ML-r2SCAN shifted to the HSE06 gap predicts that SrPa2TiO8 (No. 65) has a static refractive index n(0) of 2.10.
ML-r2SCAN+rVV10 shifted to the HSE06 gap predicts that Rb2SnCl4F2 (No. 12) has a static refractive index n(0) of 1.64.
ML-r2SCAN+rVV10 shifted to the HSE06 gap gives La9H10Cl3O9Sm (No. 2) a static refractive index n(0) of 2.03.
ML-r2SCAN+rVV10 shifted to the HSE06 gap predicts that C20H14N4O4 (No. 2) has a static refractive index n(0) of 1.88.
ML-r2SCAN shifted to the HSE06 gap predicts that KCoHfS3 (No. 11) has a static refractive index n(0) of 2.61.
ML-r2SCAN shifted to the HSE06 gap gives La5W2O12 (C2/m) a static refractive index n(0) of 2.26.
ML-r2SCAN shifted to the HSE06 gap gives RbLiPa2Bi4Se7S4 (No. 1) a static refractive index n(0) of 2.81.
ML-r2SCAN+rVV10 shifted to the HSE06 gap predicts that Cs2KScI6 (Fm-3m) has a static refractive index n(0) of 1.87.
ML-r2SCAN+U shifted to the HSE06 gap predicts that ErFe3(BiO3)4 (R32) has a static refractive index n(0) of 2.35.
ML-r2SCAN shifted to the HSE06 gap gives Li2ZnB6AuF26 (No. 41) a static refractive index n(0) of 1.469.
ML-r2SCAN+rVV10 shifted to the HSE06 gap gives RbKZn2Sb2 (No. 164) a static refractive index n(0) of 2.95.
ML-r2SCAN+rVV10 shifted to the HSE06 gap gives Sn16Te3Se12S (No. 2) a static refractive index n(0) of 4.36.
ML-r2SCAN shifted to the HSE06 gap predicts that RbSrPO4 (No. 33) has a static refractive index n(0) of 1.62.
ML-r2SCAN+rVV10 shifted to the HSE06 gap predicts that Ba3BiO3Cl3 (Pnma) has a static refractive index n(0) of 1.84.
ML-r2SCAN shifted to the HSE06 gap predicts that Ca3IO6 (No. 148) has a static refractive index n(0) of 1.90.
ML-r2SCAN shifted to the HSE06 gap predicts that BaIr2(TeO3)4 (P2/c) has a static refractive index n(0) of 2.20.
ML-r2SCAN shifted to the HSE06 gap predicts that Tb2Hf2O5S2 (No. 139) has a static refractive index n(0) of 2.18.
ML-r2SCAN+rVV10 shifted to the HSE06 gap predicts that KTlCdCl6 (No. 149) has a static refractive index n(0) of 1.78.
ML-r2SCAN+rVV10 shifted to the HSE06 gap gives C12H10FeN8 (P1) a static refractive index n(0) of 1.83.
ML-r2SCAN shifted to the HSE06 gap gives GaIrO3 (No. 148) a static refractive index n(0) of 2.37.
ML-r2SCAN shifted to the HSE06 gap gives BaCaF4 (No. 123) a static refractive index n(0) of 1.488.
ML-r2SCAN+rVV10 shifted to the HSE06 gap predicts that LiBaYSe3 (No. 63) has a static refractive index n(0) of 2.37.
ML-r2SCAN+rVV10 shifted to the HSE06 gap gives C32H16Cl2N8Ge (P-1) a static refractive index n(0) of 2.26.
ML-r2SCAN+rVV10 shifted to the HSE06 gap predicts that AgGa5Se4S4 (No. 111) has a static refractive index n(0) of 2.50.